This document contains no calculations or measurements, only machine-learned estimates of what each named method would give. Some random noise has been added.

When SiGe containing one vanadium atom in an interstitial position and one Fe atom in an interstitial position as nearest neighbours is treated with surrogate HSE06, the pair stabilization energy (energy saved by combining two neutral defects into a neutral complex) is about 1.81 eV.
Based on surrogate HSE06, the total binding energy (neutral cluster relative to all its separate neutral parts, positive if bound) for a dopant-vacancy complex of composition S2V in germanium is estimated at about 4.3 eV.
The surrogate HSE06 functional places the binding energy for a single Ni atom replacing Si next to Li at a site normally held by Si in SiGe, ordered as zinc blende (the real alloy is random) (remark: all defects neutral) at 0.52 eV.
Surrogate HSE06 complex binding energy (sum of the two neutral formation energies minus that of the neutral pair) for an extra Ta atom between lattice sites and Zn on the Si sublattice in adjacent positions in the silicon lattice: 2.10 eV.
Going by surrogate HSE06, the attachment energy (one extra neutral interstitial joining a neutral cluster, positive if bound) for the defect in germanium made by adding W at an interstitial site to a dopant-vacancy complex of composition Bi2V should be about 2.2 eV.
As for the defect in Ge made by adding interstitial B to a cluster of two Al substituted next to a vacancy, the interstitial binding energy (relative to the existing neutral cluster and a distant neutral interstitial, positive if bound) with surrogate HSE06 comes out at about 4.77 eV.
Going by surrogate HSE06, the incremental binding energy (separate cluster and interstitial minus the combined complex, all neutral) for a single Ag interstitial added to the As2V cluster in Si should be 3.9 eV.
Note on the first-neighbour pair formed by one N atom in an interstitial position and Ru on the Ge sublattice in SiGe, ordered as zinc blende (the real alloy is random): binding energy (energy released when two neutral defects form a neutral pair) with surrogate HSE06 is about 0.88 eV.
This section concerns a single BiMg2V defect in germanium (remark: all defects neutral), whose overall binding energy in surrogate HSE06 is about 4.4 eV.
In the surrogate HSE06 description of germanium containing vanadium substituting for Ge and the Cd_Ge substitutional defect as nearest neighbours (remark: all defects neutral), the defect-defect binding energy is 1.0 eV.
